Estimates, from a fitted model

# ML-estimated linear thermal expansion coefficient [10⁻⁶/K]; ML-estimated volume per atom [Å³ per atom]; ML-estimated heat conductivity [W m⁻¹ K⁻¹]; ML-estimated bulk modulus [GPa]
S2CTe2N2O3F3 is 26 16.8 1.1 14.2
Sc0.47Zr0.53Al3 is 14 17.4 52 94
SnYb4Ba2S10 is 13 24 1.0 58
V0.5Mo0.5 is 7.4 14.6 100 218
tantalum dihydride is 10 7.8 39 185
Ga2BaSe6Si is 11 26 0.65 39.5
WO8P2 is 11 13.1 4.7 46.3
MnCl3.6O0.4 is 26 24 1.2 14.1
LaSiO3I [P-62c, #190] is 11 18.7 2.6 62
LiTb2Cs6BrCl12 is 36 34 0.45 18.2
CsP2CrO7 is 12 14.1 2.8 55
P2PbO4 [P21/c, #14] is 16 14.8 1.9 34.3
PbTi0.95V0.05O3 is 5.8 12.9 2.2 76
Al2Mn9Ge3O33 is 6.3 14.1 4.1 49.7
AlBe2FeH9 is 19 7.8 3.8 46.6
Ag0.95Au0.05 is 19 17.1 330 108
CsKSnF6 [Pbcn] is 27 18.1 1.5 21.9
Sc0.76Ti0.24N is 9 10.8 32 235
I2O7 is 29 14.4 5.6 28.2
Li5EuSe3O13 is 15 12.4 2.5 57
CdRuF3 is 13 13.7 2.3 98
Ba3As2 [Ia-3] is 17 37 0.9 32.8
YHCl2 is 21 21 4.5 30.7
NaCoS2 is 14 17.3 4.6 65
Mg3Te2MoO10 is 14 13.8 1.6 54